According to ML-r²SCAN, LaYRu4 in F-43m has a plasma energy of 3.74 eV.

At the ML-r2SCAN+rVV10 with HSE06 band edges level, the hexagonal TlInS2 (0001)/trigonal SiO2 (10-10) heterojunction shows a VBO (TlInS2 − SiO2) of 3.93 eV.

According to ML-r2SCAN with HSE06 band edges, a selenium-for-tellurium substitution (Se_Te) in ZnBe3Te4 in Pmn21 (at the chemical potential limit most favorable to the defect) (remark: further charges may be stable) has a defect formation energy E^f for a mid-gap Fermi level of 0.19 eV.